Machine-learning estimates, not calculations

Within ML-predicted HSE06, a complex of one Ti atom in place of a host Si atom and Sc at a site normally held by Si at nearest-neighbour separation in zircon-type HfSiO4 (remark: shallow levels aren't counted) is found to have a depth of the 0/-1 level below the CBM of 6.38 eV.